Estimated by a model fitted to DFT

ML-predicted r2SCAN+rVV10 gives P63/mmc MnBi(10-10) on P63/mmc MoSe2(0001) (remark: this method failed a lab check: work of separation) a work of separation of 0.3 J/m².
ML-predicted r2SCAN+rVV10 predicts that I41/amd Sn(101) on a P42/mnm GeO2(100) substrate (remark: this method failed a lab check: work of separation) has a work of separation of 0.5 J/m².